All values below are estimates from a machine-learned model of what the named method would give, not calculations or measurements. Some random noise has been added.

At the ML-HSE06 level, the sequential binding energy (energy with which the preformed neutral cluster holds one further neutral interstitial) for silicon containing Pd at an interstitial site attached to a vacancy whose nearest neighbours include four Sn is 1.57 eV.
Method: ML-HSE06; property: binding energy (separated minus paired, all defects neutral); structure: the 1NN complex of O at a site normally held by Ge with the Cr_Ge substitutional defect in SiGe, ordered as zinc blende (the real alloy is random); value: 1.0 eV.
Property: pair binding energy (neutral charge states, negative if unbound); system: the Cd_Si substitutional defect with an extra Al atom between lattice sites as its nearest neighbour in SiGe (F-43m); ML-HSE06 value: 1.74 eV.
Turning to an interstitial Mn atom bound to a vacancy with one Sn on neighbouring lattice sites in Si, the ML-HSE06 incremental binding energy (separate cluster and interstitial minus the combined complex, all neutral) amounts to about 2.4 eV.
Using ML-HSE06, we find that the defect-pair binding energy for the first-neighbour pair formed by an interstitial N atom and the Ca-on-Ge substitution in germanium (remark: all defects neutral) is 2.0 eV.
